Within an ML model of a learned potential, glassy GeSbSeS (atomic ratio Ge:Sb:Se:S = 23:22:6:49) is found to have a density of 3.82 g/cm³.
amorphous As83Y12Al5 oxynitride with 36% N was studied in an ML model of a learned potential, where its density equals 4.26 g/cm³.
Within an ML model of a learned potential, glassy GaSiAsTe (atomic ratio Ga:Si:As:Te = 6:5:4:85) is found to have a density of 5.47 g/cm³.
Within an ML model of a learned potential, glassy Ta–Si–Mg–O–N (16.8 at.% Ta, 12.8 at.% Si, 6.1 at.% Mg, 45.7 at.% O and 18.7 at.% N) is found to have a density of 5.49 g/cm³.
Within an ML model of a learned potential, glassy Al–La–O–N (35.3 at.% Al, 7.2 at.% La, 44.8 at.% O and 12.6 at.% N) is found to have a density of 3.78 g/cm³.
amorphous Ta45Si32Y23 oxynitride with 29% N was studied in an ML model of a learned potential, where its density equals 5.89 g/cm³.
Within an ML model of a learned potential, amorphous As59Ni41 oxynitride with 18% N is found to have a density of 4.04 g/cm³.
glassy Mg₁₉.₈Si₁₅Al₃.₂Ti₂.₄O₅₉.₅ was studied in an ML model of a learned potential, where its density equals 2.74 g/cm³.
Within an ML model of a learned potential, glassy GeSiTeSe (atomic ratio Ge:Si:Te:Se = 7:8:13:72) is found to have a density of 4.09 g/cm³.
Within an ML model of a learned potential, amorphous Se59Al41 oxynitride with 9% N is found to have a density of 3.44 g/cm³.
glassy GeSiAsS (atomic ratio Ge:Si:As:S = 12:17:35:36) was studied in an ML model of a learned potential, where its density equals 3.04 g/cm³.
amorphous As59Sc41 oxide was studied in an ML model of a learned potential, where its density equals 3.75 g/cm³.
Within an ML model of a learned potential, amorphous Se61Sc22Mg17 oxynitride with 27% N is found to have a density of 3.92 g/cm³.
glassy GeSiAsSeS (atomic ratio Ge:Si:As:Se:S = 14:13:17:4:52) was studied in an ML model of a learned potential, where its density equals 2.64 g/cm³.
glassy Ta–Si–Mg–O–N (16.4 at.% Ta, 15.4 at.% Si, 3.1 at.% Mg, 45.6 at.% O and 19.5 at.% N) was studied in an ML model of a learned potential, where its density equals 5.31 g/cm³.
Within an ML model of a learned potential, amorphous As61Te39 is found to have a density of 5.20 g/cm³.
Within an ML model of a learned potential, amorphous Al62Si20La18 oxynitride with 34% N is found to have a density of 3.79 g/cm³.
glassy GaTeS (atomic ratio Ga:Te:S = 22:65:13) was studied in an ML model of a learned potential, where its density equals 5.18 g/cm³.
glassy Si–Al–O–N (28.9 at.% Si, 7.7 at.% Al, 51.3 at.% O and 12 at.% N) was studied in an ML model of a learned potential, where its density equals 2.50 g/cm³.
Within an ML model of a learned potential, glassy GaGeSeS (atomic ratio Ga:Ge:Se:S = 15:21:32:32) is found to have a density of 3.81 g/cm³.
Within an ML model of a learned potential, amorphous Al0.47La0.3Si0.23O1.615 is found to have a density of 3.97 g/cm³.
amorphous Si45Ga10Se45 was studied in an ML model of a learned potential, where its density equals 3.61 g/cm³.
Within an ML model of a learned potential, glassy GaSe (atomic ratio Ga:Se = 89:11) is found to have a density of 4.74 g/cm³.
glassy GaGeS (atomic ratio Ga:Ge:S = 14:27:59) was studied in an ML model of a learned potential, where its density equals 3.25 g/cm³.
Within an ML model of a learned potential, glassy AsSbS (atomic ratio As:Sb:S = 18:26:56) is found to have a density of 3.73 g/cm³.
amorphous As58Al42 oxynitride with 11% N was studied in an ML model of a learned potential, where its density equals 3.53 g/cm³.
glassy Al₁₇.₉Sc₁₅.₆Si₅.₄O₆₁.₁ was studied in an ML model of a learned potential, where its density equals 3.20 g/cm³.
glassy AsSe (atomic ratio As:Se = 33:67) was studied in an ML model of a learned potential, where its density equals 4.23 g/cm³.
Within an ML model of a learned potential, glassy Ti₂₅.₄Si₅.₄Y₃O₆₆.₂ is found to have a density of 4.07 g/cm³.
amorphous Si0.42Sb0.17Te0.41 was studied in an ML model of a learned potential, where its density equals 4.57 g/cm³.
Within an ML model of a learned potential, glassy GaGeTeSe (atomic ratio Ga:Ge:Te:Se = 10:25:17:48) is found to have a density of 4.61 g/cm³.
glassy Si₂₇.₃La₄.₈Ti₂O₆₅.₉ was studied in an ML model of a learned potential, where its density equals 2.77 g/cm³.